Within an ML model of a dielectric-dependent hybrid + SOC, the BaHf0.25Ti0.75O3/YScO3 heterojunction, (001) orientation, at the in-plane lattice constant of KNbO3 (remark: this method failed a lab check) is found to have a valence band offset (BaHf0.25Ti0.75O3 relative to YScO3) of 0.02 eV.
a-SiYAlOxNy (Si:Y:Al = 56:27:17, O:N = 62:38) was studied in ML-r²SCAN (remark: a learned potential made the glass), where its E_form equals -2.44 eV per atom.
Within ML-r²SCAN, a (11-20)-oriented surface of rhombohedral Sn5Si (R-3m) is found to have a work function of 4.39 eV.
Within ML-r2SCAN with HSE06's shift, a-Sn0.64In0.22Ga0.14O1.82 (remark: a learned potential made the glass; this method failed a lab check) is found to have a predicted Tauc optical gap of 2.24 eV.
trigonal LiGdS2 (P31m) was studied in ML-r2SCAN+rVV10 and HSE06, where its εs equals 12.6.
Within ML-r2SCAN+rVV10, tetragonal YB2O2 (P4/mbm) is found to have a shear modulus of elasticity of 98 GPa.
CaMg2SiGe2P6 (I-42d) (temperature: 300) was studied in ML-r²SCAN, where its direction-averaged phonon thermal conductivity of the isotopically pure crystal at 300 K from the Boltzmann transport equation with r2SCAN equals 3.4 W/m·K.
Within ML-r²SCAN, tetragonal AlIn2GaSb4 (I-42m) is found to have an ion-clamped dielectric constant (r²SCAN) of 13.6.
Within ML-r²SCAN, monoclinic SrCaP3O2N5 (P21/c) is found to have an εs of 10.6.
A (101)-oriented surface of tetragonal ZnFe2F6 (P42/mnm) (from the bulk band edges) was studied in ML-HSE06, where its IP equals 6.06 eV.
Within ML-r²SCAN, the (01-13) surface of V9InSn2 (P-3c1) is found to have a work function of 4.18 eV.
Within ML-HSE06, F on Se's site in Ag3NbSe2S2 (Cmm2) (remark: further charges may be stable) is found to have a trap level Et − Ev (-1/0) of 1.87 eV.
a-SiTiOxNy (Si:Ti = 81:19, O:N = 89:11) was studied in an ML model of a learned potential, where its density ρ equals 2.48 g/cc.
Na2Si4O9 (P-1) was studied in ML-r2SCAN+rVV10, where its CBM effective mass equals 0.52 m_0.
the InAlAs (In fraction 0.9375)/InGaSb (In fraction 0.5) heterojunction, (001) orientation, at the in-plane lattice constant of GaSb was studied in ML-HSE06 + SOC (remark: this method failed a lab check), where its valence band offset (In0.9375Al0.0625As relative to In0.5Ga0.5Sb) equals -0.76 eV.
Within ML-r²SCAN, cubic Pd2FeGe (Fm-3m) is found to have an αV/3 at 300 K of 17.2 ppm/K.
the SrHf0.75Sn0.25O3/KTa0.5Nb0.5O3 heterojunction, (001) orientation, at the in-plane lattice constant of SrZrO3 was studied in an ML model of a dielectric-dependent hybrid + SOC (remark: this method failed a lab check), where its valence band offset (SrHf0.75Sn0.25O3 relative to KTa0.5Nb0.5O3) equals -0.69 eV.
Within ML-r²SCAN, the Ba–Sc antisite pair in monoclinic Sc4BaO (C2/c) (charge: 0) is found to have a formation energy of a pair of neighbouring anti-site defects of 1.54 eV.
A (101)-oriented surface of monoclinic Zn2AlSbTe2 (Cc) (from the bulk band edges) was studied in ML-r2SCAN+rVV10, where its IP equals 5.19 eV.
a-Si0.93Mg0.07O1.93 was studied in ML-r²SCAN (remark: a learned potential made the glass), where its E_form equals -2.91 eV per atom.
Within ML-r²SCAN, tetragonal LiMn4Ru2Pt4Cu (P4/mmm) is found to have a B0 of 168 GPa.
Within ML-r²SCAN, rhombohedral DyBiTe3 (R3m) is found to have an ion-clamped dielectric constant (r²SCAN) of 13.4.
Within ML-r²SCAN, a (10-1)-oriented surface of monoclinic Ba4Y2GeS5 (P2) is found to have an IP of 2.71 eV.
Ga5Pt4Cu (P4/mmm) was studied in ML-r²SCAN, where its predicted band gap equals 0.00 eV.
The (0001) surface of LaLuPt2Sb2 (P63/mmc) was studied in ML-r²SCAN, where its work function equals 1.99 eV.
orthorhombic Na2HgGaF8 (Cmmm) was studied in ML-DD-r2SCANH with spin-orbit coupling, where its predicted band gap equals 4.94 eV.
tetragonal CuScTeO6 (P42nm) was studied in ML-r²SCAN, where its CBM effective mass equals 8.1 m_0.
Within ML-r²SCAN, a-W0.87Nb0.13O2.935 (remark: a learned potential made the glass) is found to have a static k value of 13.0.
Al2Te5 (I4/m) was studied in ML-r2SCAN+rVV10, where its αV/3 at 300 K equals 12.4 ppm/K.
WTe2 (001) (Pmn21) on PdHg (110) (P4/mmm) was studied in ML-r2SCAN+rVV10 (remark: this method failed a lab check), where its separation work equals 0.78 J m⁻².
Cl diffusion via vacancies in triclinic C19H17ClO2 (P-1) (ion charge: 2, path: the easiest) was studied in ML-r2SCAN on a learned potential's paths, where its migration barrier equals 1.07 eV.
rhombohedral MgAl9Ni7Pd4 (R-3) was studied in ML-r²SCAN, where its Drude plasma energy ħΩ_p equals 5.08 eV.